Machine-learning estimates, not calculations

According to estimated HSE06, the Lu_Hf-Ni_Hf pair in monoclinic HfO2 (remark: shallow levels aren't counted) has a ε(-1/-2) above the valence band maximum of 1.83 eV.